Surrogate-model predictions

With ML-estimated r²SCAN+rVV10, we obtain for P63/mmc Ru(10-10) on R-3m KYS2(10-14) (remark: this method failed a lab check: work of separation) a work of separation of 2 J/m².
With ML-estimated r²SCAN+rVV10, we obtain for the orthorhombic V6Si5 (010)/monoclinic TaSb2 (20-1) interface a work of separation of 1.98 J/m².
With ML-estimated r²SCAN+rVV10, we obtain for the α-Pt2Si (101)/cubic RuAl (100) interface a work of separation of 3.81 J/m².
Calculations on Cmcm ZrSi2(010) on Fm-3m Pb(110) with ML-estimated r²SCAN+rVV10 yield a work of separation of 1.84 J/m².
With ML-estimated r²SCAN+rVV10, we obtain for the TiSi2 (010) (Cmcm)/cubic VH2 (111) interface a work of separation of 2.81 J/m².
Calculations on P-6m2 MoP(10-11) on P4mm BaTiO3(110) with ML-estimated r²SCAN+rVV10 (remark: this method failed a lab check: work of separation) yield a work of separation of 1.62 J/m².
With ML-estimated r²SCAN+rVV10, we obtain for the α-MoGe2 (100)/CrB-type TaB (111) interface a work of separation of 3.23 J/m².
With ML-estimated r²SCAN+rVV10, we obtain for the bcc Nb (110)/monoclinic Gd3BiO3 (100) interface (remark: this method failed a lab check: work of separation) a work of separation of 2.68 J/m².